Machine-learning estimates, not calculations

Within ML-predicted HSE06, Cr at an interstitial site and Al on the Hf sublattice on neighbouring sites in polar orthorhombic HfO2 (remark: shallow levels aren't counted) is found to have a -1/-2 level below the conduction band minimum of 0.82 eV. A complex of substitutional Mo on the Si sublattice and P on the C site in 4H-SiC (P63mc) was studied in ML-estimated HSE06, where its binding energy (positive if they attract) (Fermi level at the valence band's top) equals -0.68 eV.